Surrogate-model predictions

surrogate r²SCAN+rVV10 gives TaNi₃(010) (Pmmn) deposited on GdTaO₄(010) (P2/c) (remark: this method failed a lab check: work of separation) a work of interfacial separation of 1.93 J/m^2. surrogate r²SCAN+rVV10 gives P43212 Cu2S(100) on P-4m2 Si3Ge(112) [diamond structure (110)] a work of interfacial separation of 1.15 J/m^2. surrogate r²SCAN+rVV10 predicts that MoO₂(101) (P4₂/mnm) deposited on BaAg₅(0001) (P6/mmm) has a work of interfacial separation of 1.68 J/m^2. surrogate r²SCAN+rVV10 predicts that BaZrN₂(001) (P4/nmm) deposited on LaOCl(001) (P4/nmm) has a work of interfacial separation of 0.47 J/m^2. surrogate r²SCAN+rVV10 predicts that Fm-3m Pt(100) on I41/amd MoB(001) has a work of interfacial separation of 4.84 J/m^2. surrogate r²SCAN+rVV10 gives Fe(110) (Im3̄m) deposited on Ir(100) (Fm3̄m) a work of interfacial separation of 5.68 J/m^2. surrogate r²SCAN+rVV10 gives Zr(0001) (P6₃/mmc) deposited on TmIn₃(111) (Pm3̄m) a work of interfacial separation of 2.86 J/m^2. surrogate r²SCAN+rVV10 predicts that Pd₃Sn(100) (Pm3̄m) deposited on Sc₂Te₃(001) (Fddd) (remark: this method failed a lab check: work of separation) has a work of interfacial separation of 1.73 J/m^2. surrogate r²SCAN+rVV10 predicts that BP(111)B (F4̄3m) deposited on SrMg₂N₂(0001) (P3̄m1) has a work of interfacial separation of 2.86 J/m^2. surrogate r²SCAN+rVV10 predicts that Sr(111) bonded to rhombohedral perovskite-type LaAlO₃(101̄4) (remark: this method failed a lab check: a work of adhesion's change between two substrates) has a work of separation (WoS) of 1 J/m^2. surrogate r²SCAN+rVV10 predicts that Ge(110) (Fd3̄m) deposited on Ge₂ON₂(110) (Cmc2₁) has a work of interfacial separation of 1.57 J/m^2. surrogate r²SCAN+rVV10 predicts that ScB₂(101̄1) (P6/mmm) deposited on PbCl₂(001) (Pnma) (remark: this method failed a lab check: work of separation) has a work of interfacial separation of 1.14 J/m^2. surrogate r²SCAN+rVV10 predicts that C2/m CuAl(10-1) on R-3m TlErS2(0001) (remark: this method failed a lab check: work of separation) has a work of interfacial separation of 0.6 J/m^2. surrogate r²SCAN+rVV10 predicts that HfIr₃(100) (Pm3̄m) deposited on PtP₂(100) (Pa3̄) (remark: this method failed a lab check: work of separation) has a work of interfacial separation of 4.51 J/m^2. surrogate r²SCAN+rVV10 gives Fm-3m LiBr(110) on I-42d AgAlS2(101) a work of interfacial separation of 0.41 J/m^2. surrogate r²SCAN+rVV10 predicts that FeP₂(101) (Pnnm) deposited on LaSF(001) (P4/nmm) has a work of interfacial separation of 1.22 J/m^2. surrogate r²SCAN+rVV10 predicts that Cu(100) (Fm3̄m) deposited on ZnSnO₃(112̄0) (R3c) (remark: this method failed a lab check: work of separation) has a work of interfacial separation of 1.72 J/m^2. surrogate r²SCAN+rVV10 gives RuB₂(100) (Pmmn) deposited on Zr₅Al₃C(101̄1) (P6₃/mcm) a work of interfacial separation of 4.19 J/m^2. surrogate r²SCAN+rVV10 gives NiSi₂(111) (Fm3̄m) deposited on AgInO₂(011̄2) (R3̄m) (remark: this method failed a lab check: work of separation) a work of interfacial separation of 1.56 J/m^2. surrogate r²SCAN+rVV10 predicts that CuAu(101) bonded to M′-fergusonite-type YTaO₄(010) (remark: this method failed a lab check: a work of adhesion's change between two substrates) has a work of separation (WoS) of 0.69 J/m^2. surrogate r²SCAN+rVV10 predicts that Na₂S(111) (Fm3̄m) deposited on ZnS(100) (F4̄3m) has a work of interfacial separation of 0.73 J/m^2. surrogate r²SCAN+rVV10 predicts that Cu(001) bonded to fluorite-type CeO₂(111) (remark: this method failed a lab check: a work of adhesion's change between two substrates) has a work of separation (WoS) of 1.46 J/m^2. surrogate r²SCAN+rVV10 predicts that Au(110) (Fm3̄m) deposited on Zr₃AlN(001) (Cmcm) has a work of interfacial separation of 3.58 J/m^2. surrogate r²SCAN+rVV10 predicts that R-3m Y2C(0001) on Fd-3m LiGa(111) has a work of interfacial separation of 1.36 J/m^2.